Machine-learning estimates, not calculations

{"formula": "4H-silicon carbide", "case": "carbon self-interstitial complexed with fluorine substituting for carbon", "xc": "ML-predicted HSE06 hybrid DFT", "remark": "shallow levels aren't counted", "charge-state transition level (+/0) referenced to the VBM [eV]": 2.19}
{"formula": "AlN (aluminum nitride)", "case": "nitrogen self-interstitial complexed with zinc substituting for aluminum", "xc": "ML-predicted HSE06 hybrid DFT", "remark": "shallow levels aren't counted", "charge-state transition level (2-/4-) referenced to the VBM [eV]": 5.42}
{"formula": "zircon-type ZrSiO4", "case": "oxygen-on-zirconium antisite complexed with lithium substituting for silicon", "xc": "estimated HSE06 hybrid DFT", "remark": "shallow levels aren't counted", "charge-state transition level (-/2-) referenced to the VBM [eV]": 2.41}
{"formula": "hexagonal lanthana", "sg": "P-3m1", "case": "vacancy on the lanthanum sublattice complexed with tin substituting for lanthanum", "xc": "estimated HSE06 hybrid DFT", "remark": "shallow levels aren't counted", "charge-state transition level (+/0) referenced to the VBM [eV]": 1.08}
{"formula": "GaSb (gallium antimonide)", "case": "sodium substituting for gallium complexed with fluorine substituting for antimony", "xc": "ML-HSE06 hybrid DFT", "remark": "shallow levels aren't counted", "charge-state transition level (0/2-) referenced to the VBM [eV]": 0.64}
{"formula": "HfZrO4", "sg": "Pc", "case": "P on Hf's site next to Ta on Hf's site, an ordered alloy", "xc": "surrogate HSE06 hybrid DFT", "remark": "shallow levels aren't counted", "charge-state transition level (2+/0) referenced to the VBM [eV]": 4.18}
{"formula": "α-quartz SiO2", "sg": "P3221", "case": "interstitial Li next to interstitial Na", "xc": "ML-predicted HSE06 hybrid DFT", "remark": "shallow levels aren't counted", "charge-state transition level (2+/0) referenced to the VBM [eV]": 5.12}
{"formula": "cubic yttria", "sg": "Ia-3", "case": "zirconium substituting for yttrium complexed with sulfur substituting for oxygen", "xc": "ML-HSE06 hybrid DFT", "remark": "shallow levels aren't counted", "charge-state transition level (0/-) referenced to the VBM [eV]": 5.18}